Surrogate-model predictions

- rhombohedral LaAlO3, complex of the Cu interstitial and one Cl atom in an interstitial position at nearest-neighbour separation: surrogate HSE06 defect-pair binding energy for Cl_i(-1) + Cu_i(+1) → Cl_i–Cu_i(0) 0.73 eV
- c-BAs, complex of Ge substituting for B and substitutional Ti on the B site at nearest-neighbour separation: ML-HSE06 energy lowering upon pairing, Ge_B(+1) + Ti_B(0) → Ge_B–Ti_B(+1) 0 eV
- diamond-cubic Ge, Mg replacing a Ge atom paired with an extra, interstitial C atom: ML-HSE06 binding energy (positive if they attract) (between neutral defects) 1.67 eV
- bulk 2H-WSe2, Hf on W's site next to a vacancy of Se: ML-HSE06 neutral binding energy 0.44 eV
- wurtzite AlN, P_Al-Be_i pair: ML-predicted HSE06 binding energy of the complex formed via P_Al(0) + Be_i(0) → P_Al–Be_i(0) 2.2 eV
- monoclinic HfO2, 1NN complex of B on the Hf sublattice with a single W atom replacing Hf: surrogate HSE06 neutral-state association energy 3.12 eV
- monoclinic ZrO2, Ca_Zr-O_Zr complex: estimated HSE06 neutral binding energy 1.66 eV
- wurtzite GaN, Mn at an interstitial site and a vacancy on the Ga sublattice on neighbouring sites: estimated HSE06 binding energy for E_F pinned at the conduction band's bottom 3.28 eV